ML-r²SCAN predicts that La3BiO6 [C2/m] has a predicted band gap volume deformation potential of 1.00 eV. ML-r²SCAN gives SrPt2Ge2 [P2_1/m] a hyperbolic spectral bandwidth Δ(ħω) of 0.000 eV.